## Ni4CuGa3 (P4/mmm)
ML-r²SCAN results
−Re(ε)/Im(ε) at a wavelength of 633 nm: 0.41